A fitted model's guesses for real and hypothetical materials:

crystal; theory; remark; effective work function [eV]
crystalline Mo3Tl on amorphous Al2O3 with 4.5 O/nm² between them; ML-DFT (r2SCAN); "a learned potential made the glass; this method failed a lab check"; 4.66
crystalline Sc/a-ZrO2 gate stack, with 4.5 interfacial O atoms per nm²; ML-DFT (r2SCAN); "a learned potential made the glass; this method failed a lab check"; 3.41
largely disordered LaY on amorphous ZrO2; ML-DFT (r2SCAN); "a learned potential made the glass; this method failed a lab check"; 3.53
Al3Cd/a-ZrO2 gate stack; ML-DFT (r2SCAN); "a learned potential made the glass; this method failed a lab check"; 3.60
crystalline Pd3V/a-ZrO2 gate stack, with 2 interfacial O atoms per nm²; ML-DFT (r2SCAN); "a learned potential made the glass; this method failed a lab check"; 4.56
AlPb/a-ZrO2 gate stack; ML-DFT (r2SCAN); "a learned potential made the glass; this method failed a lab check"; 3.73
crystalline Nb3Mo/a-ZrO2 gate stack, with 7 interfacial O atoms per nm²; ML-DFT (r2SCAN); "a learned potential made the glass; this method failed a lab check"; 4.00
NiPb on amorphous Al2O3; ML-DFT (r2SCAN); "a learned potential made the glass; this method failed a lab check"; 4.15
CdW/a-Al2O3 gate stack; ML-DFT (r2SCAN); "a learned potential made the glass; this method failed a lab check"; 3.93
Hf3Y/a-Al2O3 gate stack; ML-DFT (r2SCAN); "a learned potential made the glass; this method failed a lab check"; 3.48
ZnIn/a-Al2O3 gate stack; ML-DFT (r2SCAN); "a learned potential made the glass; this method failed a lab check"; 3.88
Nb3Be on amorphous SiO2; ML-DFT (r2SCAN); "a learned potential made the glass; this method failed a lab check"; 3.99
Al3Ta/a-SiO2 gate stack; ML-DFT (r2SCAN); "a learned potential made the glass; this method failed a lab check"; 3.98
Fe3Ti/a-SiO2 gate stack; ML-DFT (r2SCAN); "a learned potential made the glass; this method failed a lab check"; 3.97
InMo/a-ZrO2 gate stack; ML-DFT (r2SCAN); "a learned potential made the glass; this method failed a lab check"; 4.03
Ru3V/a-HfSiO4 gate stack; ML-DFT (r2SCAN); "a learned potential made the glass; this method failed a lab check"; 4.46
NiPt/a-ZrO2 gate stack, with 4.5 interfacial O atoms per nm²; ML-DFT (r2SCAN); "a learned potential made the glass; this method failed a lab check"; 5.47
CrHf/a-ZrO2 gate stack; ML-DFT (r2SCAN); "a learned potential made the glass; this method failed a lab check"; 3.72
crystalline Hf3W/a-HfO2 gate stack, with 7 interfacial O atoms per nm²; ML-DFT (r2SCAN); "a learned potential made the glass; this method failed a lab check"; 3.52
RuAg/a-Al2O3 gate stack; ML-DFT (r2SCAN); "a learned potential made the glass; this method failed a lab check"; 4.13
crystalline MoV on amorphous HfO2; ML-DFT (r2SCAN); "a learned potential made the glass; this method failed a lab check"; 3.93
crystalline IrTiN2 on amorphous ZrO2; ML-DFT (r2SCAN); "a learned potential made the glass; this method failed a lab check"; 3.98
largely disordered NiZr on amorphous HfO2 with 2 O/nm² between them; ML-DFT (r2SCAN); "a learned potential made the glass; this method failed a lab check"; 3.67
largely disordered Ca/a-SiO2 gate stack; ML-DFT (r2SCAN); "a learned potential made the glass; this method failed a lab check"; 2.93